{"formula": "NaAcOSe", "sg": "P4/nmm", "xc": "ML-r²SCAN+rVV10", "K0 [GPa]": 54}